Rough figures, taken from calculations and perturbed at random

monoclinic HfO2 (space group P21/c), Zr_Hf-V_Hf complex / approximate HSE06 (remark: the host may rearrange around Zr_Hf–v_Hf(-1); Zr_Hf–v_Hf(-4) may not be converged) / ε(-1/-4) measured down from the conduction band edge 3.52 eV